Machine-learning estimates, not calculations

We ran ML-estimated HSE06 on the first-neighbour pair formed by Ca at a site normally held by Ga and the V_Ga defect in β-Ga2O3 (remark: shallow levels aren't counted) and found that its transition level above valence band (-2/-3) is 2.28 eV.
When As on Hf's site next to interstitial O in o-HfO2 in Pca21 is calculated with ML-estimated HSE06 (remark: shallow levels aren't counted), the energy of the -3/-5 transition above the valence band top is 5.15 eV.
When a Zr_W substitution beside Lu substituting for W in bulk 2H-WSe2 is calculated with ML-predicted HSE06 (remark: shallow levels aren't counted), the E(+1/0) − E_VBM is 0.07 eV.
We ran estimated HSE06 on the P_S-F_i pair in 2H-MoS2 in P63/mmc (remark: shallow levels aren't counted) and found that its location of ε(-1/-2) above the valence band edge is 0.43 eV.
When the N_S-Sr_W complex in bulk 2H-WS2 is calculated with ML-HSE06 (remark: shallow levels aren't counted), the thermodynamic -2/-3 level above the valence band is 1.44 eV.
When a nearest-neighbor pair of a Sc_B substitution and fluorine substituting for nitrogen in hexagonal BN is calculated with ML-predicted HSE06 (remark: shallow levels aren't counted), the energy of the -1/-2 transition above the valence band top is 5.05 eV.
When a complex of iodine replacing an oxygen atom and sulfur replacing an oxygen atom in alpha-quartz SiO2 in P3221 is calculated with ML-estimated HSE06 (remark: shallow levels aren't counted), the ε(0/-1) − E_V is 7.6 eV.
When interstitial C next to interstitial H in beta-Si3N4 is calculated with surrogate HSE06 (remark: shallow levels aren't counted), the position of the 0/-1 level above the VBM is 3.07 eV.
When interstitial Ni beside a missing Zr atom in ZrSiO4 in I41/amd is calculated with estimated HSE06 (remark: shallow levels aren't counted), the position of the 0/-2 level above the VBM is 1.86 eV.
We ran ML-estimated HSE06 on a nearest-neighbor pair of S in place of one N atom and a Fe atom occupying an Al site in wurtzite AlN (remark: shallow levels aren't counted) and found that its 0/-1 charge-state transition energy above the VBM is 5.57 eV.
When the P_C-K_i complex in diamond (C) is calculated with ML-HSE06 (remark: shallow levels aren't counted), the thermodynamic charge transition level (+2/+1) from the valence band is 3.34 eV.
We ran surrogate HSE06 on a lithium atom at an interstitial site beside boron substituting for aluminum in α-Al2O3 (remark: shallow levels aren't counted) and found that its position of the +1/-1 level above the VBM is 6.44 eV.